Machine-learning estimates, not calculations

* Ag(001)–SiO2(001) (α-cristobalite type) interface: ML-predicted r²SCAN+rVV10 (remark: this method failed a lab check: a work of adhesion's change between two substrates) W_sep 1.14 J/m2
* Hf3Ge2(110) deposited on Ag(110): ML-predicted r²SCAN+rVV10 W_sep 2.71 J/m2
* CuZn(110)–shcherbinaite-structured V2O5(001) interface: ML-predicted r²SCAN+rVV10 (remark: this method failed a lab check: a work of adhesion's change between two substrates) W_sep 1.12 J/m2
* P63/mmc Hf(10-11) on Pnnm CrB4(001): ML-predicted r²SCAN+rVV10 W_sep 4.54 J/m2